According to ML-r2SCAN+rVV10 with HSE06 band edges, a film of YCo5 (11-21) on AlTaO4 (010) (remark: this method failed a lab check) has an electron injection barrier of 0.88 eV.
According to ML-r2SCAN+rVV10 with HSE06 band edges, NiAl (110)/Ta3N5 (110) has an electron injection barrier of 0.38 eV.
According to ML-r2SCAN, from the Fermi surface, In12Y2SrBa (P4/mmm) has an average plasma frequency ω_p of 5.48 eV.
According to ML-r2SCAN+rVV10, amorphous hafnium silicon aluminum oxide (Hf0.45Si0.39Al0.16O1.92) (remark: a learned potential made the glass) has a density ρ of 5.61 g/cc.
According to ML-r2SCAN meta-GGA, ScMgCuSe3 (Cmcm) (temperature: 300) has a Tr(κ_L)/3 of the isotopically pure material at 300 K (BTE, r2SCAN functional) of 1.91 W m⁻¹ K⁻¹.
At the ML-HSE06+SOC level, the junction between Si1−xGex (x = 0.75) and GaAs1−xPx (x = 0.4375) grown on Si0.25Ge0.75(001) (remark: this method failed a lab check) shows a ΔE_v (first layer relative to the second layer) of 0.49 eV.
At the ML-r2SCAN meta-GGA level, In2SbTe4 (R-3m) shows a shear modulus G of 8.3 GPa.
According to ML-r2SCAN+rVV10, the TaNiTe3 bilayer (remark: this method failed a lab check) has an energy per unit area required to separate the layers of 0.351 J/m^2.